Estimates, from a fitted model

ML-estimated formation enthalpy [eV per atom]:
LiBrO$_{3}$: -0.74
orthorhombic zirconium ruthenium sulfide ZrRuS$_{4}$ (Pbcn, orthorhombic): -1.10
beryllium copper oxide Be$_{2}$Cu$_{3}$O$_{5}$: -1.67
praseodymium nitride Pr$_{3}$N$_{2}$: -1.29
AgTlCaP$_{2}$S$_{7}$: -0.71
TbBN$_{2}$: -1.48
europium neodymium oxide EuNdO$_{3}$: -3.60
AlP$_{6}$N$_{11}$: -0.58
BH2: 0.00
AuAsO$_{3}$: -0.84
tetragonal cesium mercury chloride Cs$_{4}$HgCl$_{6}$ (P4nc, tetragonal): -1.89
potassium gadolinium oxide KGdO$_{2}$: -3.00
Rb3CaCl5: -2.47
Li2S5: -0.64
Mg2Sc: -0.10
Ag$_{2}$TeO$_{4}$: -0.75
AsF$_{4}$As$_{3}$: -1.24
Pd3Cu4W2Se14: -0.32
hexagonal zinc phosphide ZnP (P6$_{3}$/mmc, hexagonal): -0.30
dysprosium iodide Dy$_{4}$I$_{5}$: -1.32
cubic manganese oxide Mn$_{2}$O (Pn$\bar{3}$m, cubic): -1.13
iron lead oxide Fe$_{6}$PbO$_{8}$: -1.50
cubic tantalum titanium nitride Ta$_{0.91}$Ti$_{0.09}$N (Fm$\bar{3}$m, cubic): -1.21
Si$_{5}$Ru$_{6}$: -0.59
hexagonal praseodymium silver germanide PrAgGe (P6$_{3}$mc, hexagonal): -0.68
CoAl$_{4}$ intermetallic: -0.32
GaFeNi$_{2}$ intermetallic: -0.26
YSi3: -0.43
SbO: -1.20
rubidium scandium telluride RbScTe$_{2}$: -1.43
CeSi2S6: -1.31
rhombohedral BrNO (R$\bar{3}$m, rhombohedral): 0.09